# Approximate values from a learned model for materials that may not exist

ML-HSE run on Ba4Ti5Si3Bi2O25 [P-6, No. 174] finished: ε∞ = 4.01
ML-HSE06, on the structure from r2SCAN+rVV10 run on MgErAgI6 [P312, No. 149] finished: ion-clamped dielectric constant from the HSE06 hybrid functional = 4.27
ML-r²SCAN run on GaInAl2O6 [P2/c, No. 13] finished: ε∞ = 3.47
ML-r2SCAN and r2SCAN+rVV10 run on Bi2Ca2Sr2Se [I4/mmm, No. 139] finished: ε∞ = 9.5
ML-r2SCAN+U and HSE06 run on Ba3LaO7 [Cc, No. 9] finished: ε∞ = 3.61
ML-r²SCAN run on CaHgO2 [C2/m, No. 12] finished: r2SCAN high-frequency relative permittivity = 4.08
ML-r²SCAN run on Ga5AgSe4Te4 [P-42m, No. 111] finished: ε∞ = 8.4
ML-r²SCAN run on Nb2Si3Ag2Sn3O15 [P2/c, No. 13] finished: r2SCAN high-frequency relative permittivity = 4.41
ML-r2SCAN+U and HSE06 run on CrYO3 [C2/c, No. 15] finished: ε∞ = 4.55
ML-HSE run on Bi3Na2RbTe2S4 [R-3, No. 148] finished: ε∞ = 8.5
ML-HSE run on Sc6TeO12 [R-3, No. 148] finished: ε∞ = 4.01
ML-r²SCAN run on Ba5Sb2O2 [Ima2, No. 46] finished: r2SCAN high-frequency relative permittivity = 6.78